trigonal Al3 Ba2 Bi1 La4 O18 Ti2 (P-3) was studied in ML-HSE06, where its magnetic moment equals 0.000 μB per atom. tetragonal Cl4 Rb1 W1 (I4_1/a) was studied in ML-r²SCAN+U shifted to the HSE06 gap, where its refractive index at 589 nm (across c) equals 1.93. Within ML-r2SCAN, cubic Na2 O11 Si4 Ti1 (Fm-3m) is found to have a hole polaron binding of 445 meV. orthorhombic B2 Cr2 Rh1 (Immm) was studied in ML-r2SCAN, where its elastic constant (C44) equals 128.2 GPa.